About these data: all values are estimated by a machine-learned model of the named method and are neither calculated nor measured. Some random noise has been added.

The interfacial segregation energy that ML-predicted r2SCAN assigns to the Y5Sn3/Si(001) interface with an extra Ni atom between lattice sites (remark: an idealized interface) is about -1.5 eV.
The ML-predicted HSE06 number for the pairing energy (isolated neutral defects minus neutral pair, positive if bound) of the B-on-Te substitution with an adsorbed Ru atom as its nearest neighbour in monolayer MoTe2 is 0.68 eV.
For the nearest-neighbour pair of a single Hf interstitial and substitutional Co on the Ge site in SiGe (F-43m) (remark: all defects neutral), we find the ML-predicted HSE06 pair binding energy to be 2.5 eV.
With ML-predicted HSE06, the complex binding energy (sum of the two neutral formation energies minus that of the neutral pair) for the nearest-neighbour configuration of an extra Cl atom between lattice sites and an interstitial B atom in wurtzite AlN is 3.9 eV.
Based on ML-predicted r2SCAN, the segregation energy (best interface site versus semiconductor bulk, negative values favour pile-up) for one Zn atom in an interstitial position at the interface that Si(110) forms with Mo3Ge (remark: an idealized interface) is estimated at -2.0 eV.
[ML-predicted HSE06] The binding energy of the added interstitial for the complex formed when Ti at an interstitial site joins a cluster of two S substituted next to a vacancy in Ge (remark: all defects neutral) is about 3.0 eV.
